Estimated by a model fitted to DFT

Crystal & Space group & Case & Method & Remark & Result \\
\hline
ferroelectric orthorhombic hafnium(IV) oxide & - & Mg_Hf-Be_Hf & ML-estimated hybrid DFT (HSE06) & - & association energy ((Be_Hf–Mg_Hf)^{0} from Be_Hf^{0} + Mg_Hf^{0}, energy cost of separating the pair) 1.94 eV \\
rutile germanium(IV) oxide & - & Te_O-N_O & surrogate hybrid DFT (HSE06) & - & association energy ((N_O–Te_O)^{2+} from N_O^{0} + Te_O^{2+}, energy cost of separating the pair) 1.35 eV \\
gallium monoarsenide & - & diffusion of the Nb_Ga-V_Ga complex, q = -2 & ML-estimated DFT (r2SCAN) & - & migration barrier 2.15 eV \\
elemental silicon & - & S_Si-Ni_Si & surrogate hybrid DFT (HSE06) & shallow levels aren't counted & transition level ε(1+/0) measured from the VBM 0.65 eV \\
carborundum & P6_3mc & diffusion of the Mn_Si-V_Si complex, 4H, q = -1 & ML-estimated DFT (r2SCAN) & - & migration barrier 4.08 eV \\
aluminium arsenide & - & diffusion of the La_Al-V_Al complex, q = -3 & ML-hybrid DFT (HSE06) & - & migration barrier 2.35 eV \\
InGaZnO4 & P2/m & B on In's site next to W on In's site, an ordered alloy & estimated hybrid DFT (HSE06) & shallow levels aren't counted & transition level ε(3+/2+) measured from the VBM 2.16 eV \\
rhombohedral lanthanum aluminium oxide & - & Sr_La-Re_La & ML-hybrid DFT (HSE06) & - & association energy ((Re_La–Sr_La)^{3-} from Re_La^{2-} + Sr_La^{1-}, energy cost of separating the pair) -0.17 eV \\
indium monophosphide & - & Cl_i-Ba_In & ML-hybrid DFT (HSE06) & - & association energy (neutral defects, energy cost of separating the pair) 1.41 eV \\
rutile tin(IV) oxide & - & Mg_Sn-F_O & surrogate hybrid DFT (HSE06) & - & association energy ((F_O–Mg_Sn)^{0} from F_O^{1+} + Mg_Sn^{1-}, energy cost of separating the pair) 1.17 eV \\
theta-aluminum(III) oxide & - & Hf_Al-C_O & ML-hybrid DFT (HSE06) & - & association energy ((C_O–Hf_Al)^{2+} from C_O^{1+} + Hf_Al^{1+}, energy cost of separating the pair) -0.32 eV \\
gallium mononitride & - & Zr_Ga-Ca_Ga & surrogate hybrid DFT (HSE06) & - & association energy (neutral defects, energy cost of separating the pair) 3.27 eV \\
β-trisilicon tetranitride & - & P_Si-Be_Si & ML-predicted hybrid DFT (HSE06) & shallow levels aren't counted & transition level ε(0/1-) measured from the VBM 0.9 eV \\
zinc-blende ZnS & F-43m, no. 216 & defect pair of an interstitial O atom and K incorporated on the Zn sublattice & estimated hybrid DFT (HSE06) & - & association energy (neutral defects, energy cost of separating the pair) 1.28 eV \\
aluminium nitride & - & interstitial titanium (Ti_i) diffusion, q = +4 & estimated hybrid DFT (HSE06) & - & migration barrier 2.01 eV \\
monoclinic zirconium(IV) oxide & P2_1/c & H_i-I_O & estimated hybrid DFT (HSE06) & - & association energy (neutral defects, energy cost of separating the pair) 2.43 eV \\
cubic diindium trioxide & - & N_O-Be_In & surrogate hybrid DFT (HSE06) & - & association energy ((Be_In–N_O)^{1+} from Be_In^{1-} + N_O^{2+}, energy cost of separating the pair) 2.08 eV \\
tetragonal strontium titanium trioxide & I4/mcm & Be_Sr-As_O & ML-predicted hybrid DFT (HSE06) & - & association energy ((As_O–Be_Sr)^{8+} from As_O^{7+} + Be_Sr^{1+}, energy cost of separating the pair) 1.78 eV \\
alpha-quartz silicon(IV) oxide & - & H_i-Be_i & ML-hybrid DFT (HSE06) & shallow levels aren't counted & transition level ε(3+/1+) measured down from the CBM 5.62 eV \\
ZnTe & F-43m & Mn migration by the interstitial mechanism, zinc-blende, charge +1 & ML-estimated DFT (r2SCAN) & - & migration barrier 0.49 eV \\
lanthanum sesquioxide & P-3m1 & interstitial zirconium (Zr_i) diffusion, hexagonal, q = +4 & ML-DFT (r2SCAN) & - & migration barrier 1.74 eV \\
BN & F-43m & Na on B's site next to interstitial B & ML-hybrid DFT (HSE06) & - & association energy ((Na_B–B_i)^{2+} from Na_B^{1+} + B_i^{1+}, energy cost of separating the pair) 1.8 eV \\
zircon-type ZrSiO4 & - & Cu_Zr-Al_Si & ML-hybrid DFT (HSE06) & shallow levels aren't counted & transition level ε(2-/3-) measured from the VBM 2.47 eV \\
ordered Hf0.5Zr0.5O2 & Pc & Na_i-La_Zr, chemically ordered alloy & ML-estimated hybrid DFT (HSE06) & shallow levels aren't counted & transition level ε(1+/0) measured from the VBM 0.62 eV \\
germanium & - & interstitial tantalum (Ta_i) diffusion, q = 0 & ML-predicted DFT (r2SCAN) & - & migration barrier 1.52 eV \\
β-gallium sesquioxide & - & Fe_Ga-C_O & estimated hybrid DFT (HSE06) & - & association energy ((C_O–Fe_Ga)^{0} from C_O^{0} + Fe_Ga^{0}, energy cost of separating the pair) 0.02 eV \\
SiGe & F-43m & Mn migration by the interstitial mechanism, ordered zinc-blende, charge +3 & surrogate DFT (r2SCAN) & - & migration barrier 0.88 eV \\
cubic scandium sesquioxide & - & V_Sc-Ba_Sc & ML-hybrid DFT (HSE06) & - & association energy ((Ba_Sc–V_Sc)^{4-} from Ba_Sc^{1-} + V_Sc^{3-}, energy cost of separating the pair) -0.14 eV \\
cuprite red copper oxide & - & H_i-Ta_Cu & ML-hybrid DFT (HSE06) & - & association energy ((Ta_Cu–H_i)^{0} from Ta_Cu^{1+} + H_i^{1-}, energy cost of separating the pair) 1.15 eV \\
cadmium(II) telluride & - & Ga_Cd-Br_Te & ML-estimated hybrid DFT (HSE06) & - & association energy ((Br_Te–Ga_Cd)^{2+} from Br_Te^{1+} + Ga_Cd^{1+}, energy cost of separating the pair) -0.32 eV \\
carbon & Fd-3m & V_C-Se_C & surrogate hybrid DFT (HSE06) & shallow levels aren't counted & transition level ε(0/1-) measured from the VBM 3.37 eV \\
sinoite (disilicon dinitride oxide) & - & N_O-Fe_Si & ML-predicted hybrid DFT (HSE06) & shallow levels aren't counted & transition level ε(1-/2-) measured from the VBM 3.69 eV \\